ML-r2SCAN meta-GGA gives Ba2 O11 Pd1 Ti1 V2 in Cm a static dielectric constant of 18.3.
ML-HSE06 hybrid DFT predicts that sodium yttrium orthosilicate in P21/c has a static dielectric constant of 9.0.
ML-r2SCAN meta-GGA gives Sc5Tl2BiS10 in C2 a static dielectric constant of 33.1.
ML-r2SCAN+U and HSE06 predicts that Cr1 F7 Rb3 in P4/mbm has a static dielectric constant of 7.8.
ML-r2SCAN meta-GGA predicts that Cd2 Cu2 O5 in C2/c has a static dielectric constant of 13.9.
ML-r2SCAN meta-GGA predicts that K1 O3 Pd1 Pr1 in C2/m has a static dielectric constant of 13.0.
ML-r2SCAN meta-GGA gives Cd3 Mg12 Se12 Te4 Zn1 in Cm a static dielectric constant of 7.7.
ML-r2SCAN and r2SCAN+rVV10 gives C12H32Br2NiO4S6 in P-1 a static dielectric constant of 4.11.
ML-r2SCAN and HSE06 gives K1 O6 Sb1 Sr3 in P61 a static dielectric constant of 11.2.
ML-r2SCAN and HSE06 predicts that sodium nitrate in C2/c has a static dielectric constant of 4.49.
ML-HSE06 hybrid DFT gives Al2 Mo1 S6 in I-42m a static dielectric constant of 7.6.
ML-r2SCAN+U and HSE06 predicts that Rb2TlVF6 in R-3m has a static dielectric constant of 11.5.
ML-r2SCAN, with HSE06's ε∞ gives double perovskite NaLa2RuO6 a static dielectric constant of 21.1.
ML-r2SCAN and r2SCAN+rVV10 gives Al2 Cd1 Te4 in I-4 a static dielectric constant of 9.7.
ML-r2SCAN meta-GGA predicts that Ca4 Nb6 O19 in I23 has a static dielectric constant of 46.7.
ML-r2SCAN+U and HSE06 predicts that Mo16 O48 Sc1 Y15 in Cm has a static dielectric constant of 14.6.
ML-r2SCAN+U and HSE06 gives Bi2 Ni3 O21 P6 in P-6m2 a static dielectric constant of 10.4.
ML-r2SCAN meta-GGA predicts that F14 K5 Sc3 in P4/mnc has a static dielectric constant of 8.1.
ML-r2SCAN meta-GGA gives B1 Ga7 In7 N16 Y1 in P21/c a static dielectric constant of 13.8.
ML-r2SCAN meta-GGA gives Al6 Ca4 O12 Se1 in I-43m a static dielectric constant of 7.5.
ML-r2SCAN meta-GGA gives Ca1 Ge1 O6 Se1 in P-6c2 a static dielectric constant of 9.2.
ML-r2SCAN and r2SCAN+rVV10 predicts that As1 P1 Zn3 in I41/acd has a static dielectric constant of 25.9.
ML-r2SCAN and r2SCAN+rVV10 gives Be1 Na4 P2 in R-3m a static dielectric constant of 8.6.
ML-r2SCAN and r2SCAN+rVV10 predicts that Br1 Cu1 O2 Sr2 in R-3m has a static dielectric constant of 7.1.
ML-r2SCAN meta-GGA gives Mg2CdP2 in P3m1 a static dielectric constant of 23.9.
ML-r2SCAN+rVV10 gives Ca1 F4 Sr1 in Cmc21 a static dielectric constant of 8.9.
ML-r2SCAN+U and HSE06 gives Fe1 O8 Sb1 Sn2 in Immm a static dielectric constant of 13.3.
ML-r2SCAN+U and HSE06 gives LiNiSi2O6 in P21/c a static dielectric constant of 8.4.
ML-r2SCAN+U and HSE06 gives Mg1 O2 Zn1 in R-3m a static dielectric constant of 15.7.
ML-r2SCAN and HSE06 gives Ce1 Cu1 N1 Te1 in P4/nmm a static dielectric constant of 31.7.
ML-r2SCAN meta-GGA predicts that Gd6 Ge1 O14 Se3 Si3 in Pmc21 has a static dielectric constant of 16.3.
ML-r2SCAN meta-GGA predicts that Al1 In1 Mg1 O8 Zn4 in P21/c has a static dielectric constant of 9.4.